These notes report only estimates from a machine-learned model of what the named methods would give, not calculations or measurements. Some random noise has been added.

Surrogate r2SCAN | a film of Ru(0001) on SrO(110) (rock salt structure) with N at 3/4 monolayer coverage at the interface (remark: not checked against measurements) | relaxed work of adhesion | 0.9 J/m²
Checked the surrogate r2SCAN+rVV10 interfacial work of separation for a layer of CuPd(110) on a substrate of Mo2N(001) (anti-anatase structure) with F at 8.3 atoms per nm² sandwiched between them (remark: this method has passed no lab check, and failed one on pairs that react) and got about 1.2 J/m2.
Surrogate r2SCAN+rVV10 predicts the relaxed interfacial work of separation for anti-rutile-type Ti2N(111) coated with Pb(001), with B at an areal density of 11.4 nm^-2 at the boundary (remark: this method has passed no lab check, and failed one on pairs that react) to be 0.8 J/m2.
The short answer is that the surrogate r2SCAN+rVV10 work of adhesion (energy per area to part the interface into relaxed surfaces, leaving the impurity where the energy is lower) for the Ag(001)/HfO2(210) (polar orthorhombic hafnia structure) interface after the addition of F impurities at 7.9e14 cm⁻² (remark: this method failed a lab check: a work of adhesion's change between two substrates) is 1.7 J/m².
Q: What is the surrogate r2SCAN relaxed adhesion energy (work per area to split the interface, minimized over which surface keeps the impurity) for the NiAl(110)/α-MoB-type WB(112) interface with 7.8e14 atoms/cm² of Mn (remark: not checked against measurements)? A: 3.4 J/m².
With surrogate r2SCAN, the work of separation for a film of Sn(100) on TaN(10-11) (ε-TaN structure) with Cr at a dose of 9.0e14 cm^-2 at the interface (remark: not checked against measurements) is 2.7 J/m2.
The relaxed adhesion energy (work per area to split the interface, minimized over which surface keeps the impurity) obtained with surrogate r2SCAN+rVV10 for Ag(001) on corundum-type Al2O3(0001) with 0.33 ML of O trapped beneath the film (remark: this method failed a lab check: a work of adhesion's change between two substrates) is 1.5 J/m2.
Note on the Pd(111)/α-MoB-type MoB(112) interface after the addition of C at a coverage of 0.53 ML (remark: not checked against measurements): work of separation (relaxed separated slabs minus the joined interface, per unit area, with the impurity on its preferred side) with surrogate r2SCAN is about 2.5 J/m2.
